Compound & Space group & Theory & Estimated bandgap energy [eV] \\
\hline
FeSrSi$_{2}$O$_{6}$ & No. 15 & ML-r²SCAN+U & 3.10 \\